# A fitted model's guesses for real and hypothetical materials

Within ML-r2SCAN+rVV10, In2UI4Au2 (space group #12) is found to have an average electron effective mass of 2.17 m_e.

Within ML-r²SCAN, La<sub>3</sub>AgAu<sub>3</sub> (010) (space group Cmcm) is found to have an E<sub>vac</sub> − E<sub>F</sub> of 2.98 eV.

Within ML-r2SCAN+U, Mg5Mn3O8 (space group R-3m) (at 300 K) is found to have an isotopically pure κ<sub>ph</sub> of 13.5 W/m·K.

Within ML-r²SCAN, La<sub>51</sub>Ni<sub>40</sub>P<sub>9</sub> metallic glass (remark: a learned potential made the glass) is found to have a mass density of 6.77 g/cm3.

Y4ScCu5 (space group P4/mmm) was studied in ML-r²SCAN, where its formation enthalpy equals -0.21 eV atom⁻¹.

Al incorporated on the Sn sublattice (Al_Sn) in La3CuSnSe7 (space group #173) was studied in ML-HSE (remark: further charges may be stable), where its (0/-1) level relative to the valence band maximum equals 0.12 eV.

Within ML-r²SCAN, Sc<sub>2</sub>Rh<sub>3</sub>Ir<sub>9</sub> (10-1) (space group C2/c) is found to have an E<sub>vac</sub> − E<sub>F</sub> of 4.57 eV.

the CuAu(101)/La<sub>2</sub>O<sub>3</sub>(0001) interface was studied in ML-r2SCAN+rVV10 with HSE06 band edges, where its Φ<sub>Bn</sub> equals 2.65 eV.

Within ML-r2SCAN+rVV10, BaSe<sub>2</sub> (space group I4/mcm) is found to have a predicted band gap of 1.08 eV.

the interface of LaAlO3 with PbTiO3 on BiAl0.75Ga0.25O3(001) was studied in an ML model of a dielectric-dependent hybrid+SOC (remark: this method failed a lab check), where its VBM of the first layer relative to the second layer equals -1.30 eV.

Ca<sub>5</sub>MgZn<sub>2</sub> (332) (space group I4/mcm) was studied in ML-r²SCAN, where its surface energy equals 0.62 J m⁻².

La<sub>9</sub>Sc<sub>4</sub>TaGe<sub>9</sub> (space group I4/mcm) was studied in ML-r2SCAN+rVV10, where its formation enthalpy equals -0.85 eV atom⁻¹.